Predictions of a model fitted to DFT for materials that may not exist (not first-principles results)

According to ML-DFT (r2SCAN), tetragonal Hf2SiN4 (No. 84) has an estimated band gap of 1.1 eV.
According to ML-DFT (r2SCAN), tetragonal Zr4Al10Cu4Mo2Rh3 (No. 139) has an estimated band gap of 0.0 eV.
According to ML-r2SCAN+rVV10, monoclinic ordered Rb1.5Li0.5PuSe3 (No. 12) has an estimated band gap of 0.5 eV.
At the ML-DFT (r2SCAN) level, Na2Rh2GeSe6 (C2/m) shows an estimated band gap of 1.2 eV.
At the ML-DFT (r2SCAN) level, Sr2Mo2O5 (P-4m2) shows an estimated band gap of 0.0 eV.
According to ML-DFT (r2SCAN), hexagonal Ba3Se2TaO9 (No. 194) has an estimated band gap of 0.0 eV.
According to ML-DFT (r2SCAN), tetragonal CrNi6Au (No. 123) has an estimated band gap of 0.0 eV.
According to ML-r2SCAN+rVV10, Zn3Ga6Si3Sb2P28 (P1) has an estimated band gap of 1.0 eV.
At the ML-r2SCAN+U+rVV10 level, monoclinic K3Eu6Cd2Br15Cl8 (No. 12) shows an estimated band gap of 0.0 eV.
According to ML-DFT (r2SCAN), Ca12Zr12Nb9P4N5 (P3m1) has an estimated band gap of 0.0 eV.
According to ML-DFT (r2SCAN), trigonal La14Zr3AlFe27 (No. 165) has an estimated band gap of 0.0 eV.
At the ML-DFT (r2SCAN) level, monoclinic La4Hf4NbSb3S12 (No. 11) shows an estimated band gap of 0.0 eV.
According to ML-DFT (r2SCAN), orthorhombic SrYBa2 (No. 38) has an estimated band gap of 0.0 eV.
At the ML-r2SCAN+rVV10 level, hexagonal Ti3AuSc5 (No. 193) shows an estimated band gap of 0.0 eV.
At the ML-DFT (r2SCAN) level, rhombohedral AlAuPt (No. 160) shows an estimated band gap of 0.0 eV.
At the ML-vdW-DF-cx level, Sc8AlIn7Se24 (R-3) shows an estimated band gap of 0.8 eV.